Output of a DFT surrogate for possibly hypothetical materials.

NbNiP8 (space group P-31c, No. 163) by ML-r²SCAN -> visible transmittance T_vis at a film thickness of 10 nm 20.5 %
Sc6GeBi3P2 (space group C2/m, No. 12) by ML-r²SCAN -> visible transmittance T_vis at a film thickness of 10 nm 31.6 %
ZrMn4VCo6Si4 (space group Imm2, No. 44) by ML-r²SCAN -> visible transmittance T_vis at a film thickness of 10 nm 17.6 %
Ca2Y2Sc4In5S14 (space group P21/c) by ML-r²SCAN -> visible transmittance T_vis at a film thickness of 10 nm 62.4 %
Sc2Au3PtIn4 (space group P-4m2) by ML-r²SCAN -> visible transmittance T_vis at a film thickness of 10 nm 25.1 %
PuZn2Sn (space group Cmcm, No. 63) by ML-r²SCAN -> visible transmittance T_vis at a film thickness of 10 nm 19.1 %
La2AuBi4 (space group P-4m2, No. 115) by ML-r2SCAN+rVV10 -> visible transmittance T_vis at a film thickness of 10 nm 31.1 %
LaIr (space group P4/mmm) by ML-r²SCAN -> visible transmittance T_vis at a film thickness of 10 nm 20.9 %